# Output of a DFT surrogate for possibly hypothetical materials

| crystal | space group | case | theory | remark | result |
|---|---|---|---|---|---|
| amorphous 38.9In2O3·36.1SnO2·25MgO | - | - | ML-r2SCAN+rVV10 | a learned potential made the glass | density 6.33 g/cm³ |
| amorphous Co80Al11La9 alloy | - | - | ML-DFT-r2SCAN | a learned potential made the glass | density 7.67 g/cm³ |
| Mg2N3Nb | No. 12 | - | ML-DFT-r2SCAN | - | static dielectric constant 74 |
| SrLa3SbSe4 | P-1 | Sr on Sb's site, in the growth that favours it most | ML-r2SCAN+rVV10 with HSE06 band edges | further charges may be stable | formation energy with Fermi level in mid gap 1.81 eV |
| MoNi2Rh | No. 119 | - | ML-DFT-r2SCAN | - | bulk modulus 267 GPa |
| amorphous 68.3TeO2·19.8La2O3·12ZrO2 | - | - | ML-r2SCAN with HSE06's shift | a learned potential made the glass; this method failed a lab check | predicted Tauc gap 3.81 eV |
| Ag5Ba6Ga | No. 71 | - | ML-DFT-r2SCAN | - | plasma frequency 3.23 eV |
| CdSe3Zn2 | No. 9 | lithium at the zinc position (Li_Zn) | an ML model of the study of a defect (r2SCAN+rVV10, against HSE06's band edges, with one trapped carrier's self-interaction removed) | further charges may be stable | defect's formation energy in mid-gap, under the growth that favours it 0.11 eV |